1. NiSi$_2$(111)–ML MoSi$_2$N$_4$ interface: ML-r²SCAN+rVV10 with HSE06 band edges (remark: this method failed a lab check) n-type Schottky barrier height 0.8 eV